{"formula": "monolayer Bi2Se3 supported on Fe(110)", "xc": "ML-r2SCAN+rVV10 with HSE06 band edges", "remark": "this method failed a lab check", "barrier height Φ_Bn [eV]": -0.59}
{"formula": "K5Al2Si7As9", "sg": "P-1", "case": "T = 300 K", "xc": "ML-r2SCAN+rVV10", "lattice thermal conductivity κ_pure of isotopically pure material [W/m-K]": 1.26}